Compound; Symmetry; Functional; Remark; Result
stack of two Li2WSe4 monolayers; -; ML-r2SCAN+rVV10; this method failed a lab check; work of adhesion 0.20 J/m^2
Ra8Mg3HgN4; P2; ML-r²SCAN; -; G 9 GPa